Learned estimates of DFT results for known or invented materials

compound; symmetry; case; theory; remark; result
tetragonal MgRh2Zn2 intermetallic; P4/mbm, #127; (201) face; ML-DFT-r2SCAN; -; work function 4.41 eV
triclinic Nb3TcBr6ClF9; P-1, #2; -; ML-DFT-HSE06; -; electronic permittivity 3.42
R-3 Pd20Te7(01-12) on Pmc21 AlGaN2(010) [wurtzite (10-10)]; -; -; ML-r2SCAN+rVV10 with HSE06 band edges; this method failed a lab check; electron barrier 2.39 eV
I4/mmm Ba2SnO4 (001)/I41/amd YPO4 (110); -; -; ML-r2SCAN+rVV10; this method failed a lab check; work of separation 0.67 J/m²
Rh (111)/BaO (001); -; -; ML-r2SCAN+rVV10 with HSE06 band edges; -; electron barrier 1.74 eV
Fm-3m TaN (100)/I41/amd TiO2 (112); -; -; ML-r2SCAN+rVV10; this method failed a lab check; work of separation 1.86 J/m²
triclinic gadolinium rhenium chloride Gd6ReCl10; P-1, #2; -; ML-DFT-HSE06; -; estimated band gap 0.57 eV
hexagonal AsGa5Se6; P-6, #174; -; ML-DFT-HSE06; -; estimated band gap 1.69 eV
monolayer SnSe2 on RuAl(110); -; -; ML-r2SCAN+rVV10; -; unrelaxed work of separation 4.93 J/m²
Ta (110)/BaO-terminated BaSnO3 (001); -; -; ML-r2SCAN+rVV10 with HSE06 band edges; -; electron barrier -0.74 eV
orthorhombic francium copper plutonium sulfide FrCuPuS3; Cmcm, #63; -; ML-r2SCAN+rVV10; -; electron effective mass 7.9 m_e
cubic NbRh4Sn intermetallic; F-43m, #216; -; ML-DFT-r2SCAN; -; bulk modulus 228 GPa
hexagonal hafnium niobium nitride Hf11Nb5N16; P-6m2, #187; -; ML-DFT-r2SCAN; -; shear modulus 173 GPa
tetragonal Ir4Pd5Ag intermetallic; P4/mmm, #123; -; ML-DFT-r2SCAN; -; plasma frequency 5.63 eV
InAs0.75P0.25/InAs0.3125P0.6875 interface (substrate: InP(001)); -; -; ML-HSE06+SOC; this method failed a lab check; electron barrier from the first layer into the second 0.20 eV
palmierite-type tribasic barium phosphate; -; Se incorporated on the O sublattice (SeO), in the growth that favours it most; ML-r2SCAN with HSE06 band edges; further charges may be stable; formation energy with Fermi level in mid gap 1.63 eV
tetragonal TiIn8 intermetallic; I4/mmm, #139; -; ML-DFT-r2SCAN; -; formation energy 0.00 eV/atom
amorphous As50Sn29Zn21 oxide; -; -; ML-DFT-r2SCAN; a learned potential made the glass; static dielectric constant 11.1
monolayer Bi2Se3 on Zn(10-10); -; -; ML-r2SCAN+rVV10 with HSE06 band edges; this method failed a lab check; electron barrier -0.78 eV
Ba5(AsO4)3F apatite; -; -; ML-r2SCAN+rVV10; -; estimated band gap 5.05 eV
Re2OsIr; Pmm2; -; ML-DFT-r2SCAN; -; shear modulus 245 GPa
trigonal tin indium telluride SnIn2Te3; P-3m1, #164; (0001) face; ML-DFT-r2SCAN; -; work function 4.37 eV
orthorhombic Cu2HgGeS4; Pmn21, #31; Mg in an interstitial position (Mg_i); an ML model of the study of a defect (r2SCAN, against HSE06's band edges); further charges may be stable; defect's formation energy in mid-gap, under the growth that favours it 2.36 eV
Fd-3m Ge (110) with a F-43m TiPtGe (110) overlayer, fit 2; -; -; ML-r2SCAN+rVV10 with HSE06 band edges; -; valence offset (film less substrate) -0.38 eV
orthorhombic Au3ZnAl intermetallic; Cmcm, #63; -; ML-DFT-r2SCAN; -; estimated band gap 0.00 eV
tetragonal palladium monoselenide (PdSe); P42/m, #84; H in an interstitial position (H_i); an ML model of the study of a defect (r2SCAN, against HSE06's band edges); further charges may be stable; defect's formation energy in mid-gap, under the growth that favours it 0.44 eV
Al2OSeCl2; R-3m; (10-14) surface, from the bulk band edges; ML-DFT-r2SCAN; -; ionization potential 7.23 eV
orthorhombic barium magnesium oxide Ba2MgO3; Fddd, #70; -; ML-DFT-HSE06; -; electronic permittivity 3.58
cubic tin(IV) oxide (SnO2); Pa-3, #205; (100) face; an ML model of the study of adsorption in HSE06+D4 (starting from r2SCAN's structures); -; adsorption energy of CO by HSE06+D4 -0.68 eV
orthorhombic yttrium platinum antimonide Y5PtSb2; Pnma, #62; -; ML-r2SCAN+rVV10; -; estimated band gap 0.00 eV
Sr2ScAlO5; Cmcm; -; ML-DFT-r2SCAN; -; formation energy -3.38 eV/atom
amorphous B39Mo33Al28; -; -; ML-DFT-r2SCAN; a learned potential made the glass; formation energy -0.11 eV/atom